{"formula": "PPt2Ag12Au21(100) slab", "sg": "Pmmm", "xc": "ML-RPBE", "surface energy per unit area [J/m^2]": 0.61}